Learned estimates of DFT results for real and hypothetical materials (not first-principles results)

ML-r2SCAN predicts that amorphous Si83Ta17 oxide (remark: a learned potential made the glass) has a ΔE_form of -2.93 eV/atom. ML-r2SCAN with HSE06 band edges predicts that the ZrGa2/H-terminated diamond(110) metal-semiconductor junction (remark: this method failed a lab check) has an n-SBH of 4.90 eV. ML-HSE06 gives KMg6Nb3ZnN10 [P3] an electronic contribution to the dielectric constant of 4.97. ML-r2SCAN+rVV10 with HSE06 band edges gives Ag(111) on a GeSe(001) substrate (remark: this method failed a lab check) an n-SBH of 0.81 eV. ML-r2SCAN gives Mg5NpN5 [C2/m, No. 12] a formation energy per atom of -1.05 eV/atom. ML-r2SCAN+U predicts that LaTl3GaCo5O12 [P-1] has a formation energy per atom of -1.50 eV/atom. ML-r2SCAN predicts that Ni4ZrTi3 [Pmm2] has an estimated E_gap of 0.00 eV. ML-r2SCAN with HSE06's shift gives amorphous (GeO2)0.65(BaO)0.35 (remark: a learned potential made the glass; this method failed a lab check) an estimated band gap energy by the Tauc method of 4.48 eV. ML-r2SCAN predicts that CeIr4P12 [P1, No. 1] (remark: without LO-TO splitting) has a maximum zone-center phonon frequency (no LO-TO splitting) of 501 cm-1. ML-r2SCAN+rVV10 predicts that a neutral missing selenium atom (v_Se) in Bi2O2Se [R-3m, No. 166] (under selenium-rich conditions) has an energy of formation of 2.29 eV. ML-r2SCAN+rVV10 gives MgF2(100) with a ZnCN2(110) overlayer (remark: this method failed a lab check) a work of separation of 0.56 J/m². ML-r2SCAN+U gives a neutral missing oxygen atom (v_O) in LaNiO3 [I4/mcm, No. 140] (under oxygen-rich conditions) an energy of formation of 1.94 eV. ML-HSE06 predicts that SrCaVP2S6 [P-1, No. 2] has an electronic contribution to the dielectric constant of 5.03. ML-r2SCAN+rVV10 predicts that amorphous Ga7Te56Se37 (at.%) (remark: a learned potential made the glass) has a per-atom formation energy of -0.01 eV/atom. ML-r2SCAN predicts that Mg5ZnAs [P4/mmm, No. 123] has an intraband plasma frequency of 5.38 eV. ML-r2SCAN with hybrid band edges predicts that an a-Ti0.8Hf0.2O2/1L MoTe2 gate stack (remark: a learned potential made the glass; this method failed a lab check) has an electron tunneling barrier of 0.07 eV. ML-r2SCAN predicts that BaAu6Sb2 [Fddd, No. 70] has an intraband plasma frequency of 3.74 eV. ML-r2SCAN predicts that the ScB2/6H-SiC(0001) metal-semiconductor junction has a γ_int of 0.78 J/m². ML-r2SCAN+U predicts that Ra2InWO6 [I4/mmm] has an effective mass of holes of 6.8 mₑ. ML-r2SCAN with HSE06 band edges gives the Pd3B/SiGe(100) metal-semiconductor junction (remark: this method failed a lab check) an n-SBH of 0.74 eV. ML-r2SCAN predicts that Zr2Fe5GaB2 [P21/m] has an estimated E_gap of 0.00 eV. ML-r2SCAN+rVV10 with HSE06 band edges predicts that GeS(001) on Lu2O3(110) has a valence-band offset (GeS minus Lu2O3) of 2.75 eV. ML-r2SCAN gives O-doped Ru at 650 K a segregation free energy at grain boundaries (ΔF_seg) of -1.45 eV. ML-r2SCAN+rVV10 gives Al2ZnSi2Ge3As8 [R3m] (at 300 K) an isotopically pure lattice thermal conductivity of 26.4 W/(m·K).